Crystal; Symmetry; Case; Theory; Remark; Result
Mn3MoO6; R-3, no. 148; -; ML-r²SCAN+U and HSE06; -; infrared intensity sum 11621 km/mol
HgCaTe2; P-4m2, no. 115; -; ML-HSEsol; -; atomic volume 37.3 Å³/atom
Ta2VI12; P-1, no. 2; -; ML-r²SCAN+U+rVV10; -; F_vib(298 K) -71 meV/atom
Ca2Pt2Mg3Al; Cm, no. 8; -; ML-DFT-r2SCAN; -; small-sphere absorption in water over the 700–1350 nm range 4.91 μm²/μm³
Dy2U3Tc2Te3O25; Pnma, no. 62; -; ML-DFT-r2SCAN; -; below-bandgap Fresnel reflectance 0.117
Li2SiS3; Cc, no. 9; -; ML-DFT-r2SCAN; -; wavenumber of the most intense infrared band 506 cm⁻¹
calcium pyrotantalate; C2/m, no. 12; lanthanum incorporated on the calcium sublattice; ML-r²SCAN with HSE06 band edges; further charges may be stable; (+1/0) defect level below the bottom of the conduction band 0.95 eV
K2Ba3(CO3)3F2; P6_3/mmc, no. 194; -; ML-r²SCAN shifted to the HSE06 gap + SOC; -; lowest photon energy with direct absorption coefficient α_dir ≥ 1 μm⁻¹ 6.81 eV
Ir(111) on YVO4(100) (zircon structure); -; -; ML-r²SCAN+rVV10; this method failed a lab check; contact angle 134 deg
FrTaF6; R-3, no. 148; -; ML-r²SCAN shifted to the HSE06 gap; -; refractive index along the c axis at 589 nm 1.51
CuPd(110)/Al-terminated V2AlC(0001) (211 MAX type); -; -; ML-r²SCAN+rVV10; this method failed a lab check; contact angle 12 deg
TiAu3Zn; C2/m, no. 12; -; ML-DFT-r2SCAN; -; elastic stiffness constant C12 124 GPa